Estimates for ideal, clean interfaces

Task: estimate the ML-estimated r2SCAN+rVV10 result for VN(100) [Fm-3m] on top of BeTe(110) [F-43m] (remark: this method failed a lab check: work of separation).
Answer: work per unit area to separate the interface into two free surfaces 0.44 J/m^2

Q: What does ML-estimated r2SCAN+rVV10 give for RuAl(110)/CuAl2-type Ni2B(101) (remark: this method has passed no lab check, and failed one on pairs that react)?
A: The reversible work per unit area to separate the interface into two free surfaces is 4.42 J/m^2.

Q: What does ML-estimated r2SCAN+rVV10 give for Ni3Se2(10-11) [R32] on top of Nb21S8(110) [I4/m]?
A: The work per unit area to separate the interface into two free surfaces is 3.2 J/m^2.

Task: estimate the ML-estimated r2SCAN+rVV10 result for Hf(10-10) [P63/mmc] on top of ZnTe(100) [F-43m] (remark: this method failed a lab check: work of separation).
Answer: work per unit area to separate the interface into two free surfaces 1.97 J/m^2